Learned estimates of DFT results for possibly hypothetical materials (not calculations)

At the ML-DFT (r2SCAN) level, Hf2FeIn in #123 shows an unscreened plasma frequency of 3.48 eV.
At the ML-DFT (r2SCAN) level, Ca5Zn2Sn5 in #71 shows an unscreened plasma frequency of 2.69 eV.
At the ML-DFT (r2SCAN) level, Sc4RuNb in #123 shows an unscreened plasma frequency of 3.01 eV.
At the ML-DFT (r2SCAN) level, Sc3Mo4Ir3Ru6C5 in I-4 shows an unscreened plasma frequency of 2.17 eV.
According to ML-r2SCAN, from the Fermi surface, CoFeRhS4 in P4122 has an average plasma frequency ωp of 1.02 eV.
At the ML-DFT (r2SCAN) level, CaMgPtGe2 in #119 shows an unscreened plasma frequency of 4.40 eV.
At the ML-r2SCAN+rVV10 level, Sb8Se9 in R-3m shows an unscreened plasma frequency of 0.55 eV.
According to ML-r2SCAN+rVV10, Ba3Al8Bi3 in #71 has an unscreened plasma frequency of 3.47 eV.
At the ML-DFT (r2SCAN) level, Cu2Al2Sn2O in #139 shows an unscreened plasma frequency of 5.57 eV.
According to ML-DFT (r2SCAN), Hf6N in #51 has an unscreened plasma frequency of 2.55 eV.
At the ML-r2SCAN+rVV10 level, Zr3AlO in #63 shows an unscreened plasma frequency of 3.54 eV.
According to ML-r2SCAN, from the Fermi surface, PrIn2Ga2 in #139 has an average plasma frequency ωp of 5.27 eV.
According to ML-DFT (r2SCAN), Zn2GeAs3 in #9 has an unscreened plasma frequency of 3.29 eV.
According to ML-DFT (r2SCAN), Mn2Fe3Al4 in #191 has an unscreened plasma frequency of 4.24 eV.
According to ML-DFT (r2SCAN), ordered Ga0.2In0.8 in #139 has an unscreened plasma frequency of 9.08 eV.
At the ML-DFT (r2SCAN) level, GaGeHf in #129 shows an unscreened plasma frequency of 5.13 eV.
According to ML-DFT (r2SCAN), Mn3SiIr2Pt6 in #99 has an unscreened plasma frequency of 3.62 eV.
According to ML-DFT (r2SCAN), VCr2Ni9 in #123 has an unscreened plasma frequency of 2.95 eV.
At the ML-DFT (r2SCAN) level, Nb9FeCo2Re2Ni4 in P31m shows an unscreened plasma frequency of 2.20 eV.
According to ML-DFT (r2SCAN), Ca5AgZn2 in #140 has an unscreened plasma frequency of 2.97 eV.
At the ML-DFT (r2SCAN) level, Pd4GeTi3 in #6 shows an unscreened plasma frequency of 2.25 eV.
At the ML-r2SCAN, from the Fermi surface level, AuScTe3 in #1 shows an average plasma frequency ωp of 1.31 eV.
According to ML-DFT (r2SCAN), Sr4Al3GeSbAu3 in P-1 has an unscreened plasma frequency of 2.71 eV.
According to ML-DFT (r2SCAN), YNi2Zr in #6 has an unscreened plasma frequency of 3.37 eV.